Estimates, from a fitted model

# ML-estimated linear expansion coefficient [ppm/K]; ML-estimated hardness [GPa]; ML-estimated bulk modulus K [gigapascals]
Sr2LaNbO6: 9.1 6.3 130
titanium zirconium gold chloride (TiZr0.7Au0.3Cl6.5): 24.8 1.22 11
Ba2Zr3Tl6As3Ru3: 12.9 3.30 72
BiLu2O4(OH) (#144): 9.6 5.9 100
zirconium fluoride (ZrF2): 11.7 7.5 80
PrW2 intermetallic (#139): 6.3 5.4 140
Fe2MoS6: 14.0 3.50 41
aluminum scandium nitride (Al0.89Sc0.11N) (#186): 4.5 16.4 190
KPSO2: 29.7 1.55 15
Rh0.83Fe1.17: 9.8 2.84 180
Sr0.8Y0.2: 21.6 0.442 15
Na3Fe2N3O12: 23.5 1.74 44
Hf2NO: 7.9 18.6 240
indium chloride (InCl3): 29.6 0.68 13
magnesium niobium oxide (Mg3Nb2O8): 9.5 8.9 140
Sr3Mg2: 21.9 0.97 19
P-3m1 Sr3MgP2O9: 12.1 6.9 110
Ti0.81Nb0.19 intermetallic: 9.2 2.48 110
cobalt zinc oxide (Co0.16Zn0.84O): 5.7 5.1 140
GdAsTeO6: 9.5 4.89 100
cerium oxide (CeO): 11.7 6.4 130
sodium niobium telluride (Na3NbTe4): 33.8 0.85 16
ScNiPH6O8: 14.3 3.74 61
Zr3Si0.54Ge0.46C2 (#194): 8.0 5.8 160